Output of a DFT surrogate for possibly hypothetical materials (not calculations):

- non-crystalline silicon magnesium bismuth oxynitride (Mg/(Si+Mg+Bi) = 0.26, Bi/(Si+Mg+Bi) = 0.04, N/(N+O) = 0.53): ML-r2SCAN+rVV10 (remark: a learned potential made the glass) formation energy -1.9 eV/atom
- non-crystalline Ge0.42Sb0.22Nb0.18Se0.18: ML-r2SCAN+rVV10 (remark: a learned potential made the glass) formation energy -0.1 eV/atom
- a-Fe0.58Co0.31Nb0.11: ML-r2SCAN (remark: a learned potential made the glass) formation energy 0.1 eV/atom
- amorphous Sn63Ga29Ge8 oxide: ML-r2SCAN+rVV10 (remark: a learned potential made the glass) formation energy -1.8 eV/atom
- non-crystalline S0.86As0.14: ML-r2SCAN+rVV10 (remark: a learned potential made the glass) formation energy 0.0 eV/atom
- amorphous Zr44Ge9Te47: ML-r2SCAN+rVV10 (remark: a learned potential made the glass) formation energy -0.7 eV/atom
- amorphous Ta54Ge33Zr13 oxide: ML-r2SCAN+rVV10 (remark: a learned potential made the glass) formation energy -2.7 eV/atom
- a-Ni0.51Ta0.49: ML-r2SCAN (remark: a learned potential made the glass) formation energy -0.1 eV/atom
- a-La0.79Si0.21: ML-r2SCAN (remark: a learned potential made the glass) formation energy -0.3 eV/atom
- non-crystalline Al0.58B0.27Ti0.15O1.57: ML-r2SCAN+rVV10 (remark: a learned potential made the glass) formation energy -3.0 eV/atom
- amorphous Mg77Ta23 oxide: ML-r2SCAN+rVV10 (remark: a learned potential made the glass) formation energy -3.0 eV/atom
- non-crystalline Al0.49La0.35Bi0.11Si0.05O1.52: ML-r2SCAN+rVV10 (remark: a learned potential made the glass) formation energy -3.2 eV/atom